- K12Cu6Te2Se4S3 (space group Pbcn): ML-DFT (r2SCAN) electronic dielectric constant 3.73
- Li2Ca3Ge2Te4S2 (space group R-3m): ML-DFT (r2SCAN) electronic dielectric constant 9.1
- K2GeSb2Se6 (space group P-3): ML-DFT (r2SCAN) ε∞ (r2SCAN) 6.70
- Ba2LaCu2AsO8 (space group P4/mmm): ML-hybrid DFT (HSE06) electronic dielectric constant 4.78
- CaSn(AsO4)2 (space group P2/c): ML-DFT (r2SCAN) ε∞ (r2SCAN) 3.25
- KBeCl2F (space group Pmm2): ML-DFT (r2SCAN) electronic dielectric constant 2.28
- K2BeO2 (space group P21/c): ML-hybrid DFT (HSE06) electronic dielectric constant 2.45
- ordered CuSn0.5Ge0.5SSe (space group C2): ML-DFT (r2SCAN) ε∞ (r2SCAN) 12.4
- TlCuZrS3 (space group Cmcm): ML-hybrid DFT (HSE06) electronic dielectric constant 8.4
- Li2Zn(AgH2)4 (space group P-1): ML-DFT (r2SCAN) electronic dielectric constant 6.09
- Na3In(PO4)2 (space group C2/m): ML-hybrid DFT (HSE06) electronic dielectric constant 2.60
- Sb2O2(TeO3) (space group C2): ML-DFT (r2SCAN) electronic dielectric constant 4.86
- KSc3(SeO4)2(OH)6 (space group R-3m): ML-hybrid DFT (HSE06) electronic dielectric constant 2.76
- SrAl2O4 (space group P2_1): ML-DFT (r2SCAN) ε∞ (r2SCAN) 2.77
- Li2YAlW4O16 (space group I4/mmm): ML-hybrid DFT (HSE06) electronic dielectric constant 3.98
- ordered SrCeIn0.5Ga1.5O6 (space group P2_1/c): ML-DFT (r2SCAN) ε∞ (r2SCAN) 4.40
- YBiO2Te (space group C2): ML-DFT (r2SCAN) electronic dielectric constant 8.8
- GaPO4 (space group P3121): ML-DFT (r2SCAN) ε∞ (r2SCAN) 2.60
- Cu2TeBr3 (space group Cc): ML-r²SCANh electronic dielectric constant 6.14
- Y2AlFeO6 (space group P2_1/c): ML-hybrid DFT (HSE06) electronic dielectric constant 4.30
- Cs3AsS3 (space group P213): ML-r²SCAN and r²SCAN+rVV10 electronic dielectric constant 3.47
- NiIn2O4 (space group P4122): ML-DFT (r2SCAN) electronic dielectric constant 4.71
- SMoO6 (space group P21/c): ML-hybrid DFT (HSE06) electronic dielectric constant 3.73
- C13H11ClO3 (space group P2_1): ML-DFT (r2SCAN) electronic dielectric constant 2.90